Estimated by a model fitted to DFT

- MoO3 (100) (Pnma)/YCuS2 (100) (Pnma): surrogate r²SCAN+rVV10 work of separation per unit area 0.6 J/m^2
- Nb3Al2C (100) (P4_132)/HfO2 (100) (Pca2_1): surrogate r²SCAN+rVV10 (remark: this method failed a lab check: work of separation) work of separation per unit area 2.14 J/m^2
- ZrRh3 (100) (Pm-3m)/PrMg (111) (Pm-3m): surrogate r²SCAN+rVV10 work of separation per unit area 3.84 J/m^2
- R3c Ag3AsSe3(11-20) on Pnma GaO2H(100): surrogate r²SCAN+rVV10 work of separation per unit area 0.33 J/m^2
- LiTl (110) (Pm-3m)/CaSnO3 (01-12) (R-3): surrogate r²SCAN+rVV10 (remark: this method failed a lab check: work of separation) work of separation per unit area 1.15 J/m^2
- PdTe (10-11) (P6_3/mmc)/ScSi (010) (Cmcm): surrogate r²SCAN+rVV10 work of separation per unit area 2.49 J/m^2
- film of Ti (0001) on BaSO4 (100): surrogate r²SCAN+rVV10 (remark: this method failed a lab check: a work of adhesion's change between two substrates) interface separation energy 1.15 J/m^2
- Cu3NbSe4 (100) (P-43m)/NdS2 (010) (P2_1/c): surrogate r²SCAN+rVV10 work of separation per unit area 0.97 J/m^2
- Fddd RuAl2(001) on Imma Zn2SnO4(101) [spinel (111)]: surrogate r²SCAN+rVV10 work of separation per unit area 1.64 J/m^2
- Fm-3m Pt(110) on Pnnm PtO2(100): surrogate r²SCAN+rVV10 (remark: this method failed a lab check: work of separation) work of separation per unit area 2.79 J/m^2
- Ag2O (100) (Pn-3m)/PtO2 (100) (Pnnm): surrogate r²SCAN+rVV10 work of separation per unit area 2.3 J/m^2
- film of Y (0001) on KTaO3 (110): surrogate r²SCAN+rVV10 (remark: this method failed a lab check: a work of adhesion's change between two substrates) interface separation energy 2.37 J/m^2
- NbIr3 (100) (Pm-3m)/Bi (0001) (R-3m): surrogate r²SCAN+rVV10 work of separation per unit area 2.76 J/m^2
- I4/mmm Ba2SnO4(001) on I4/mmm Ca4Sb2O(001): surrogate r²SCAN+rVV10 work of separation per unit area 0.55 J/m^2
- K (110) (Im-3m)/Ti2AlN (0001) (P6_3/mmc): surrogate r²SCAN+rVV10 work of separation per unit area 1.04 J/m^2
- P-6m2 MoP(10-10) on P42/mnm MgF2(110): surrogate r²SCAN+rVV10 (remark: this method failed a lab check: work of separation) work of separation per unit area 0.45 J/m^2
- Fm-3m Al(111) on P6/mmm YCu5(11-21): surrogate r²SCAN+rVV10 work of separation per unit area 2.9 J/m^2
- In (110) (I4/mmm)/GaPO4 (10-12) (P3_121): surrogate r²SCAN+rVV10 (remark: this method failed a lab check: work of separation) work of separation per unit area 1.18 J/m^2
- Ima2 Ba2In2O5(100) on P212121 As2O5(100): surrogate r²SCAN+rVV10 work of separation per unit area 2.37 J/m^2
- Nb2GaC (0001) (P6_3/mmc)/Mo (111) (Im-3m): surrogate r²SCAN+rVV10 work of separation per unit area 4.12 J/m^2
- Nb3Te (100) (Pm-3n)/La2Sn2O7 (100) (Fd-3m): surrogate r²SCAN+rVV10 (remark: this method failed a lab check: work of separation) work of separation per unit area 3.45 J/m^2
- Y2C (0001) (R-3m)/Ca2AsI (0001) (R-3m): surrogate r²SCAN+rVV10 (remark: this method failed a lab check: work of separation) work of separation per unit area 0.71 J/m^2
- Ni (111) (Fm-3m)/CuTe (001) (Pmmn): surrogate r²SCAN+rVV10 work of separation per unit area 1.39 J/m^2
- Sr3GeO (100) (Pnma)/Ba3MgNb2O9 (11-20) (P-3m1): surrogate r²SCAN+rVV10 work of separation per unit area 0.96 J/m^2
- film of Y (0001) on TiAl-terminated Ti3AlN (111): surrogate r²SCAN+rVV10 (remark: this method has passed no lab check, and failed one on pairs that react) interface separation energy 2.86 J/m^2
- HfTe2 (0001) (P-3m1)/ZnGa2O4 (110) (Fd-3m): surrogate r²SCAN+rVV10 (remark: this method failed a lab check: work of separation) work of separation per unit area 0.33 J/m^2
- LuMg (100) (Pm-3m)/TiTe2 (0001) (P-3m1): surrogate r²SCAN+rVV10 work of separation per unit area 1.92 J/m^2
- Pnma SrRuO3(100) on P4/mmm CoPt(001): surrogate r²SCAN+rVV10 work of separation per unit area 2.42 J/m^2
- P63/mmc Ti2GaN(0001) on P-3m1 Mg3Sb2(0001): surrogate r²SCAN+rVV10 (remark: this method failed a lab check: work of separation) work of separation per unit area 2.81 J/m^2
- V (110) (Im-3m)/BaTiO3 (100) (P4mm): surrogate r²SCAN+rVV10 (remark: this method failed a lab check: work of separation) work of separation per unit area 3.25 J/m^2
- TaNi2 (001) (I4/mmm)/Mo5Si3 (110) (I4/mcm): surrogate r²SCAN+rVV10 work of separation per unit area 4.82 J/m^2
- TbAs (100) (Fm-3m)/ScAl3 (111) (Pm-3m): surrogate r²SCAN+rVV10 work of separation per unit area 1.45 J/m^2